Estimated by a model fitted to DFT

| Compound | Theory | Remark | Work of separation W_sep [J m⁻²] |
|---|---|---|---|
| monoclinic TaSb₂ (001) deposited on orthorhombic NiGe (011) | ML-estimated r2SCAN+rVV10 | - | 2.7 |
| I4/mcm Zr2Si(101) on I-42d AgAlS2(110) | ML-estimated r2SCAN+rVV10 | this method failed a lab check: work of separation | 1.9 |
| tetragonal SrMoO₄ (001) deposited on orthorhombic Cs₂S₃ (010) | ML-estimated r2SCAN+rVV10 | - | 0.3 |
| orthorhombic Au₂O₃ (110) deposited on orthorhombic LaGaO₃ (110) | ML-estimated r2SCAN+rVV10 | - | 1.9 |
| TiO2-terminated cubic perovskite-type SrTiO₃ (001) covered by Sb (0001) | ML-estimated r2SCAN+rVV10 | this method failed a lab check: a work of adhesion's change between two substrates | 0.4 |
| C15 LuIr₂ (110) deposited on cubic FeCo (110) | ML-estimated r2SCAN+rVV10 | - | 4 |
| orthorhombic perovskite-type LaScO₃ (001) covered by Y (0001) | ML-estimated r2SCAN+rVV10 | this method failed a lab check: a work of adhesion's change between two substrates | 2 |
| cubic HfRu (100) deposited on pyrite-type PdSb₂ (110) | ML-estimated r2SCAN+rVV10 | - | 3.4 |
| Fm-3m Pt(111) on Fm-3m Xe(111) | ML-estimated r2SCAN+rVV10 | this method failed a lab check: work of separation | 0.3 |
| Pm-3m PrHg(100) on I4/mmm Pa(110) | ML-estimated r2SCAN+rVV10 | - | 2.6 |
| orthorhombic NiGe (001) deposited on cubic YZn (100) | ML-estimated r2SCAN+rVV10 | - | 3 |
| cubic Nb₃Pt (111) deposited on hexagonal C (0001) | ML-estimated r2SCAN+rVV10 | - | 1.1 |
| hexagonal TiB₂ (0001) deposited on rhombohedral MnTiO₃ (0001) | ML-estimated r2SCAN+rVV10 | this method failed a lab check: work of separation | 3.5 |
| fcc Rh (100) deposited on half-Heusler LiZnN (110) | ML-estimated r2SCAN+rVV10 | this method failed a lab check: work of separation | 2.7 |
| hexagonal Ti (10-11) deposited on bcc Na (111) | ML-estimated r2SCAN+rVV10 | - | 1.2 |
| cubic YZn (110) deposited on orthorhombic Sr₃GeO (100) | ML-estimated r2SCAN+rVV10 | this method failed a lab check: work of separation | 1 |
| cubic Si (100) deposited on rosiaite-type PbSb₂O₆ (10-12) | ML-estimated r2SCAN+rVV10 | - | 2.5 |
| FeB-type ZrGe (110) deposited on B2 HoRh (110) | ML-estimated r2SCAN+rVV10 | - | 2.5 |
| trigonal Sc₂C (0001) deposited on trigonal IrGe₄ (10-11) | ML-estimated r2SCAN+rVV10 | - | 2.9 |
| tetragonal Nb₄N₅ (001) deposited on fcc Rh (100) | ML-estimated r2SCAN+rVV10 | - | 3.4 |
| tetragonal Ta₂B (001) deposited on orthorhombic AgCuS (010) | ML-estimated r2SCAN+rVV10 | this method failed a lab check: work of separation | 3.2 |
| rock-salt TbTe (100) deposited on tetragonal Ba₂HfS₄ (001) | ML-estimated r2SCAN+rVV10 | this method failed a lab check: work of separation | 0.5 |
| tetragonal GeO₂ (101) deposited on orthorhombic InOF (100) | ML-estimated r2SCAN+rVV10 | - | 1.6 |
| C49-type HfSi₂ (101) covered by Zr (0001) | ML-estimated r2SCAN+rVV10 | this method has passed no lab check, and failed one on pairs that react | 3.5 |